Estimates, from a fitted model

# ML-estimated incompressibility [GPa]
Al2GeO5: 155
Cu3Te8V2 (P-1, no. 2): 26.9
HoO19Ta6V: 176
NaN2.1O0.9 (R-3m): 20.0
CCuInZr: 133
LaS6ScTl6: 29.3
C4Zr5: 190
Zn7SrO12: 129
Sr1.2Mg0.8DyNbLa0.018O6.04: 150
Sc2Si4CN6: 179
CoHfO3: 182
Ni0.9Cs0.1H: 95
Ca4F8In2O3: 88
Na3HoF6: 46.0
Bi2CaZn2: 47.2
SrCe0.84Ga0.16O2.925: 116
C6N6Na3Rh: 18.3
perovskite GaO3Sm: 185
Br6CoLi4: 21.2
Ir0.2Rh1.8O3: 246
Pd3Sb6.53O0.47: 96
Fe2Ge2O9Pb2: 78
CrNaO6Sn2: 157
CaRh0.85W0.15O3: 165